Predictions of a model fitted to DFT (not first-principles results)

Sr4Sb2O [I4mm]; ML-G0W0 with spin-orbit coupling; estimated band gap 1.93 eV
BaInTaO<sub>5</sub> [C2/c]; ML-r²SCAN; bulk elastic modulus 104 GPa
Bi<sub>2</sub>MgMnO<sub>6</sub> [P1]; ML-r2SCAN+U; shear modulus of elasticity 54 GPa
SrPbO<sub>2</sub> [P2<sub>1</sub>/m]; ML-r2SCAN+rVV10; shear modulus of elasticity 18.9 GPa
Na<sub>3</sub>As [P6<sub>3</sub>/mmc]; ML-HSE06; high-frequency dielectric constant ε<sub>∞</sub> 6.69
glassy La<sub>0.51</sub>Si<sub>0.47</sub>Ti<sub>0.02</sub>O<sub>1.496</sub>N<sub>0.166</sub>; ML-r²SCAN (remark: a learned potential made the glass); estimated gap with tail states 3.62 eV
ZrI<sub>2</sub> [P2<sub>1</sub>/m], S on the I site (S<sub>I</sub>); ML-r2SCAN+rVV10 with HSE06 band edges (remark: further charges may be stable); transition level ε(0/−1) measured from the VBM 0.49 eV
Ti<sub>3</sub>W<sub>2</sub>MoB<sub>4</sub> [Amm2]; ML-r²SCAN; Drude plasma energy ħΩ_p 3.93 eV